Ca7Zr(BO3)6 (R-3), B vacancy by ML-r2SCAN with HSE06 band edges (remark: further charges may be stable) → trap level Et − Ev (+1/0) 1.67 eV
Zn2TeO (No. 8), tellurium antisite on the zinc site (Te(Zn)) by ML-DD-RSH-CAM (remark: further charges may be stable) → trap level Et − Ev (+1/0) 0.85 eV
Ta4Co5As5 (I-4), Sb on As's site by ML-DFT-HSE06 (remark: further charges may be stable) → trap level Et − Ev (+1/0) 0.59 eV
Ba4PtTi2O10 (Cmce), N on O's site by ML-DFT-HSE06 (remark: further charges may be stable) → trap level Et − Ev (+1/0) 0.96 eV
BaZn2O3 (Immm), Nd on Ba's site by ML-DFT-HSE06 (remark: further charges may be stable; 4f levels left out) → trap level Et − Ev (+1/0) 3.17 eV
KMoO3(OH) (No. 5), interstitial potassium (K(i)) by ML-DFT-HSE06 (remark: further charges may be stable) → trap level Et − Ev (+1/0) 4.55 eV
MgB2C2 (No. 140), boron antisite on the carbon site (B(C)) by ML-DFT-HSE06 (remark: further charges may be stable) → trap level Et − Ev (+1/0) 0.06 eV
Ba2P2Se6 (P21/c), Br on Se's site by ML-r2SCAN+rVV10 with HSE06 band edges (remark: further charges may be stable) → trap level Et − Ev (+1/0) 1.48 eV
YVO4 (I41/a), V vacancy by ML-r2SCAN with HSE06 band edges (remark: further charges may be stable) → trap level Et − Ev (+1/0) 2.14 eV
Zn2SnSiN4 (Pmn21), Ce on Zn's site by ML-DFT-HSE06 (remark: further charges may be stable) → trap level Et − Ev (+1/0) 2.55 eV
Ga7GdO12 (P-1), Si on Ga's site by ML-r2SCAN with HSE06 band edges (remark: further charges may be stable) → trap level Et − Ev (+1/0) 4.41 eV
CaTe2O6 (No. 63), calcium vacancy (V(Ca)) by ML-r2SCAN with HSE06 band edges (remark: further charges may be stable) → trap level Et − Ev (+1/0) 0.96 eV
ordered Ga0.2Al0.8P (No. 44), niobium-for-gallium substitution (Nb(Ga)) by ML-DFT-HSE06 (remark: further charges may be stable) → trap level Et − Ev (+1/0) 0.91 eV
BaZrN2 (No. 129), gold-for-zirconium substitution (Au(Zr)) by ML-r2SCAN with HSE06 band edges (remark: further charges may be stable) → trap level Et − Ev (+1/0) 0.72 eV
Hf2ON2 (No. 1), sulfur-for-nitrogen substitution (S(N)) by ML-r2SCAN with HSE06 band edges (remark: further charges may be stable) → trap level Et − Ev (+1/0) 3.13 eV
Ca2GeO4 (No. 62), germanium vacancy (V(Ge)) by ML-DFT-HSE06 (remark: further charges may be stable) → trap level Et − Ev (+1/0) 2.26 eV
La5CuS8 (No. 82), scandium-for-sulfur substitution (Sc(S)) by ML-DFT-HSE06 (remark: further charges may be stable) → trap level Et − Ev (+1/0) 1.59 eV
HgWO3F2 (No. 11), interstitial mercury (Hg(i)) by ML-DFT-HSE06 (remark: further charges may be stable) → trap level Et − Ev (+1/0) 3.51 eV
AsSe2 (No. 5), chlorine-for-selenium substitution (Cl(Se)) by ML-r2SCAN+rVV10 with HSE06 band edges (remark: further charges may be stable) → trap level Et − Ev (+1/0) 1.05 eV
AgRhS2 (No. 14), interstitial rhodium (Rh(i)) by ML-DFT-HSE06 (remark: further charges may be stable) → trap level Et − Ev (+1/0) 0.74 eV
Ca5Al2As6 (No. 55), sulfur-for-arsenic substitution (S(As)) by ML-DFT-HSE06 (remark: further charges may be stable) → trap level Et − Ev (+1/0) 0.77 eV
GaAlTe3 (No. 9), aluminum vacancy (V(Al)) by ML-DFT-HSE06 (remark: further charges may be stable) → trap level Et − Ev (+1/0) 0.18 eV
MgCd7O8 (P21), interstitial Cd by ML-DFT-HSE06 (remark: further charges may be stable) → trap level Et − Ev (+1/0) 1.56 eV
ZnAl2SnP4 (No. 121), phosphorus vacancy (V(P)) by ML-DFT-HSE06 (remark: further charges may be stable) → trap level Et − Ev (+1/0) 1.28 eV